Estimates from a network trained on simulations for real and hypothetical materials (not simulated directly)

Ca$_{4}$Y$_{4}$GaPd$_{2}$ in R-3m, No. 166 by ML-r²SCAN -> ε$_{2}$^inter(5 eV) 4.73
O$_{3}$Mg$_{9}$Zn$_{2}$ in Immm, No. 71 by ML-r²SCAN -> ε$_{2}$^inter(5 eV) 2.21
Cd$_{10}$Ge$_{3}$P$_{3}$ in P-62m, No. 189 by ML-r²SCAN -> ε$_{2}$^inter(5 eV) 6.25
Mg$_{2}$ZrSn in P4/mmm, No. 123 by ML-r²SCAN -> ε$_{2}$^inter(5 eV) 11.0
Cu$_{4}$Ag$_{8}$Ge$_{9}$Sb$_{3}$ in Pbcn, No. 60 by ML-r²SCAN -> ε$_{2}$^inter(5 eV) 5.86
NiTeS in Cm, No. 8 by ML-r2SCAN+rVV10 -> ε$_{2}$^inter(5 eV) 5.65
Ba$_{7}$SrPt$_{3}$ in Cm, No. 8 by ML-r2SCAN+rVV10 -> ε$_{2}$^inter(5 eV) 3.30
La2Ir3Al5 in Ibam by ML-r²SCAN -> ε$_{2}$^inter(5 eV) 9.4